Machine-learning estimates for real and hypothetical materials (not first-principles results):

1. RaFeIrO₅ (radium iron iridium oxide) (#2): ML-PBEsol+U (remark: without LO-TO splitting) highest phonon wavenumber at q = 0 (without LO–TO splitting) 730 cm-1
2. (111) intermetallic FeNi₆Pd₂ surface (#12): ML-DFT-r2SCAN E_vac − E_F 4.6 eV
3. a-Fe₄₆B₂₇Co₂₇: ML-DFT-r2SCAN (remark: a learned potential made the glass) ρ 7.6 g/cc
4. Cs3LaY2Se6 (C2/m): ML-r²SCAN+rVV10 effective mass of holes 0.9 mₑ
5. rhombohedral PdCoO₂(0001)/rhombohedral AlF₃(011̄2): ML-r²SCAN+rVV10 with HSE06 band edges (remark: this method failed a lab check) Schottky barrier to the conduction band 3.5 eV
6. Al1 Ge2 La1 O9 Sr2 (#156), interchange of one Al atom and one Ge atom, charge: 0: ML-DFT-r2SCAN close anti-site pair energy 0.2 eV
7. PbMo₂O₈ (lead molybdenum oxide) (#31): ML-DFT-r2SCAN high-frequency dielectric constant ε_∞ 4.8
8. amorphous In79Si11Zn6Sn4 oxide: ML-r²SCAN+rVV10 (remark: a learned potential made the glass) per-atom formation energy -1.9 eV per atom
9. amorphous Ge30Sb11S59: ML-r²SCAN+D3 (remark: a learned potential made the glass) estimated gap without tail states 2.0 eV
10. TiPbMoO6 (P-31c), (10-12) surface, from the bulk band edges: ML-DFT-r2SCAN ionization potential 6.2 eV
11. PbTiO₃/Ca₀.₅Pb₀.₅Sn₀.₂₅Ti₀.₇₅O₃ on a (001) KTaO₃ substrate: an ML model of a dielectric-dependent hybrid + spin-orbit coupling (remark: this method failed a lab check) barrier height for holes going from PbTiO₃ to Ca₀.₅Pb₀.₅Sn₀.₂₅Ti₀.₇₅O₃ 0.0 eV
12. CuGa2S4 (I-4): ML-DFT-r2SCAN formation energy -0.6 eV per atom
13. GeSe2 (Fdd2), Al on Ge's site: ML-DFT-HSE06 (remark: further charges may be stable) donor level (+1/0) above E_v 0.3 eV
14. lead zinc niobate (#8), Nbᵢ migration, ion charge: 2, path: the easiest: ML-r²SCAN on a learned potential's paths migration energy ΔE_m 1.3 eV
15. CuSb (copper antimonide) (#194): ML-DFT-r2SCAN electron-phonon resistivity at 300 K 12 μΩ·cm
16. cubic LaN(100) on top of cubic TbNiSb(110): ML-r²SCAN+rVV10 with HSE06 band edges (remark: 4f levels left out) barrier height for holes going from LaN to TbNiSb -1.0 eV
17. half-Heusler ThPtSn: ML-DFT-r2SCAN average lattice thermal conductivity κ_L at room temperature without isotope scattering (Boltzmann transport equation, r2SCAN) 4 W/mK
18. Ti2Ni2GaBi (Ibam): ML-r²SCANh formation energy -0.4 eV per atom
19. crystalline Zr3ScN4 on amorphous Al2O3 with 2 O/nm² between them: ML-DFT-r2SCAN (remark: a learned potential made the glass) rigid work of separation 3.5 J m⁻²
20. amorphous Ta86Ba8Au6 oxide: ML-DFT-r2SCAN (remark: a learned potential made the glass) low-frequency dielectric constant 19
21. AgZnInTe₃ (silver zinc indium telluride) (#8), nitrogen substituting for tellurium: ML-r²SCAN+rVV10 with HSE06 band edges (remark: further charges may be stable) acceptor level (0/-1) above E_v 0.0 eV
22. CsYBe2F8 (Im-3m): ML-DFT-r2SCAN electron effective mass m* 0.6 mₑ
23. Li₃AgSe₂ (lithium silver selenide) (#72), (110) surface plane, from the bulk band edges: ML-DFT-HSE06 ionization potential 5.0 eV
24. intermetallic Sr₃AuIn (#12): ML-DFT-r2SCAN shear modulus of elasticity 11 GPa
25. intermetallic Mg₄In₈PdAu (#65): ML-r²SCAN+rVV10 estimated energy gap 0.0 eV
26. Bi(0001)–polar orthorhombic hafnia-structured ZrO₂(100) interface: ML-r²SCAN+rVV10 (remark: this method failed a lab check) reversible work per unit area to separate the interface into two free surfaces 0.4 J m⁻²
27. intermetallic Ta₂Ga₄Co₅Pd₄ (#38): ML-DFT-r2SCAN plasma frequency ω_p 2.1 eV
28. Mg₆V₆BiO₂₃ (magnesium vanadium bismuth oxide) (#160), magnesium vacancy, in the growth regime where the defect forms most readily: ML-r²SCAN with HSE06 band edges (remark: further charges may be stable) formation energy ΔE_f with the Fermi level at the center of the bandgap 2.3 eV
29. W₃Re on a-HfO₂: ML-DFT-r2SCAN (remark: a learned potential made the glass) rigid work of separation 3.0 J m⁻²
30. Y2Mg3P4 (P2/m), (111) surface, from the bulk band edges: ML-DFT-HSE06 ionization potential 4.4 eV
31. PtGe on c-BN(110): ML-DFT-r2SCAN interfacial energy per unit area (γ_int) 3.8 J m⁻²
32. Fe1 Ge1 La1 O5 (#144): ML-DFT-r2SCAN average lattice thermal conductivity κ_L at room temperature without isotope scattering (Boltzmann transport equation, r2SCAN) 2.3 W/mK